# Learned estimates of DFT results for known or invented materials (not first-principles results)

ML-r2SCAN meta-GGA run on CaNi3PdCu (space group P6/mmm) finished: bulk/shear modulus ratio = 2.11